Estimated by a model fitted to DFT

surrogate r2SCAN+rVV10 gives Ru(0001) on a ZnSiAs2(110) substrate (remark: this method failed a lab check: work of separation) a work of separation of 2.74 J/m².
surrogate r2SCAN+rVV10 gives Fm-3m Co(100) on Im-3 IrSb3(110) (remark: this method failed a lab check: work of separation) a work of separation of 2.78 J/m².
surrogate r2SCAN+rVV10 predicts that ZrTe3(001) on a BeF2(10-11) substrate (remark: this method failed a lab check: work of separation) has a work of separation of 0.25 J/m².
surrogate r2SCAN+rVV10 gives R-3m Pt2Te3(0001) on Pm-3m HfRu(111) a work of separation of 2.24 J/m².
surrogate r2SCAN+rVV10 gives Hf3Al3C5(0001) on a VB(001) substrate a work of separation of 3.91 J/m².
surrogate r2SCAN+rVV10 gives Ru2Si(100) on a HfB12(110) substrate a work of separation of 5.39 J/m².
surrogate r2SCAN+rVV10 predicts that the TiAl(101)/IrSi(011) (MnP type) interface (remark: this method has passed no lab check, and failed one on pairs that react) has a work of separation of 3.44 J/m².
surrogate r2SCAN+rVV10 gives W5Si3(101) on a Pd2Si(11-21) substrate a work of separation of 3.8 J/m².
surrogate r2SCAN+rVV10 predicts that HfIr3(100) on a HoTl(110) substrate has a work of separation of 4.14 J/m².
surrogate r2SCAN+rVV10 predicts that Sr(111) on HfO2(111) (baddeleyite structure) (remark: this method failed a lab check: a work of adhesion's change between two substrates) has a work of separation of 0.98 J/m².
surrogate r2SCAN+rVV10 gives Al(100) on a LuNiSb(110) substrate (remark: this method failed a lab check: work of separation) a work of separation of 2.03 J/m².
surrogate r2SCAN+rVV10 predicts that V5Si3(101) on a Ti2InN(0001) substrate has a work of separation of 4.47 J/m².